ML-DFT (r2SCAN) gives the Ru2Si/AlGaSb2(110) interface an interface energy of 0.75 J/m².
ML-DFT (r2SCAN) predicts that a neutral S vacancy in Te3Zn3S11 [Pn-3] (S-rich) has a formation energy of 0.39 eV.
ML-r2SCAN+rVV10 predicts that As0.06Sb0.44Te0.5 glass (remark: a learned potential made the glass) has a density of 5.87 g/cm³.
ML-r2SCAN+rVV10 predicts that a (111)-oriented surface of monoclinic bismuth nitride (BiN5) [C2/m, monoclinic] has an ionization potential of 6.12 eV.
ML-r2SCAN+rVV10 gives tetragonal TaRu(110) deposited on cubic NaCl(100) (remark: this method failed a lab check) a work of separation of 0.62 J/m².
ML-DFT (r2SCAN) gives monoclinic Hf-Ir-Ga compound Hf2IrGa2 [C2/m, monoclinic] a predicted band gap of 0.00 eV.
ML-DFT-PBEsol gives Nb4V2Ge6Ru3 [P4mm] a resistivity at 300 K of 55 μΩ cm.
ML-DFT (r2SCAN) gives a (221)-oriented surface of orthorhombic Mg-Hf-Ir compound Mg3HfIr4 [Pmma, orthorhombic] a work function of 4.34 eV.
ML-hybrid DFT (HSE06) gives triclinic Ba-Ca-La-Pd compound BaCaLa4Pd2 [P-1, triclinic] a predicted band gap of 0.00 eV.
ML-DFT (r2SCAN) gives tetragonal titanium manganese germanide (Ti6MnGe) [P-4m2, tetragonal] a predicted band gap of 0.00 eV.
ML-DFT (r2SCAN) gives amorphous Al45As31Y24 oxide (remark: a learned potential made the glass) a formation energy of -2.93 eV/atom.
ML-r2SCAN+rVV10 with HSE06 band edges gives In vacancy in CdIn2GeAs4 [I-42m] (in the growth that favours it most) (remark: further charges may be stable) a formation energy with Fermi level in mid gap of 2.09 eV.
ML-DFT (r2SCAN) predicts that monoclinic nickel platinum selenide (Ni5Pt2Se4) [C2/m, monoclinic] has a predicted band gap of 0.00 eV.
ML-r2SCAN+rVV10 gives MAX-phase Ti2GaN(0001) deposited on hexagonal Ru(0001), coincidence cell 2 (remark: this method failed a lab check) a work of separation of 5.98 J/m².
ML-DFT (r2SCAN) predicts that rhombohedral Sr-Zn-Ag-Rh compound Sr2Zn2AgRh2 [R-3m, rhombohedral] has a plasma frequency of 3.59 eV.
ML-DFT (r2SCAN) predicts that Sc2MnAg [P4/mmm] has a shear modulus of 32.5 GPa.
ML-r2SCAN+rVV10 predicts that triclinic C10H8MnN6O4S2 [P-1, triclinic] has a bulk modulus of 18.2 GPa.
an ML model of a dielectric-dependent hybrid + SOC predicts that SrSnO3/NaNbO3 on Ba0.5Sr0.5TiO3(001) (remark: this method failed a lab check) has a hole barrier from the first layer into the second of -0.67 eV.
ML-r2SCAN+rVV10 gives monoclinic Be8BPO6F4 [P2_1, monoclinic] a bulk modulus of 108 GPa.
ML-r2SCAN+rVV10 gives the interface between Pb(111) and CoO-terminated PtCoO2(01−11) (remark: this method failed a lab check) a work of separation of 1.64 J/m².
an ML model of a dielectric-dependent hybrid + SOC gives the junction between LaIn0.5Y0.5O3 and SrHfO3 grown on KTaO3(001) (remark: this method failed a lab check) an electron barrier from the first layer into the second of -0.51 eV.
ML-hybrid DFT (HSE06) gives monoclinic potassium tungsten sulfide (K2W4S13) [P2_1/c, monoclinic] a predicted band gap of 2.17 eV.
ML-DFT (r2SCAN) gives trigonal LiTi12Tc2C8N4 [P-31c, trigonal] a formation energy of -1.15 eV/atom.
ML-r2SCAN+D3 gives Ga0.14Ge0.19Si0.1Te0.47Se0.1 glass (remark: a learned potential made the glass) a formation energy of -0.11 eV/atom.